# Properties predicted by machine learning for real and hypothetical materials

Task: estimate the ML-r²SCAN result for orthorhombic Ru<sub>2</sub>LaGeN [Cmcm].
Answer: bulk resistivity at room temperature 40.5 μΩ cm

Task: estimate the ML-PBEsol with spin–orbit coupling result for tetragonal Ca<sub>2</sub>C [P4<sub>2</sub>/mnm].
Answer: bulk resistivity at room temperature 30.2 μΩ cm

Task: estimate the ML-r²SCAN result for SrSc2Sn2 [I4/mmm].
Answer: bulk resistivity at room temperature 74 μΩ cm

Q: What does ML-r²SCAN give for monoclinic CdTi<sub>2</sub>N [C2/m]?
A: The bulk resistivity at room temperature is 27.6 μΩ cm.

Q: What does ML-r²SCAN give for tetragonal Hf<sub>3</sub>Ba<sub>12</sub>C<sub>6</sub>N<sub>4</sub> [I4mm]?
A: The bulk resistivity at room temperature is 117 μΩ cm.

Task: estimate the ML-r²SCAN result for tetragonal Pb<sub>2</sub>Ni<sub>5</sub>Ti [I4/mmm].
Answer: bulk resistivity at room temperature 35.4 μΩ cm

Q: What does ML-r²SCAN give for orthorhombic Co<sub>5</sub>Y<sub>2</sub>B<sub>4</sub> [Fmmm]?
A: The bulk resistivity at room temperature is 32.4 μΩ cm.

Task: estimate the ML-r²SCAN result for SrCu3Ge [P4/nmm].
Answer: bulk resistivity at room temperature 24.5 μΩ cm